Estimates from a network trained on simulations (not calculations)

Formula, Theory, Interface energy [J m⁻²]
CdTe(110)–Zr3Cu4Si2 interface, ML-r2SCAN, 0.62